Estimates, from a fitted model

# ML-estimated refractive index; ML-estimated relative permittivity; ML-estimated T_m [K]; ML-estimated band gap [eV]; ML-estimated Vickers hardness [GPa]
I2K3B8 | 2.24, 8.9, 1475, 2.42, 5.0
Sc0.8V0.2N0.86O0.13 | 2.75, 21.6, 2449, 1.34, 17
CeAs4O8 | 1.91, 11.4, 974, 2.71, 3.4
Cs2PtAu2Cl12 | 1.95, 5.2, 587, 1.73, 1.0
Ca3P4ZnO14 | 1.65, 9.0, 1364, 6.84, 5.2
Ca0.119Be0.5301Cd0.292Cu0.0589F2 (space group Fm-3m) | 1.38, 5.8, 1064, 5.31, 3.7
K8Ta6O19 | 2.02, 119, 1830, 3.74, 5.7
(NH4)2PdBr4 | 1.88, 5.2, 486, 1.89, 1.1
GaFeF6 | 1.55, 7.3, 1036, 4.32, 4.0
BaTb4O7 | 2.03, 21.0, 2501, 4.65, 9
HTaO3 | 2.20, 48.2, 1425, 4.10, 9
N2H12ZnBr4O2 | 1.67, 6.5, 502, 5.08, 0.76
CuGa0.8In0.2Se2 | 2.96, 10.8, 1257, 1.50, 3.0
Nb0.66Ta0.34BO4 (space group I41/amd) | 2.27, 15.7, 1793, 4.42, 21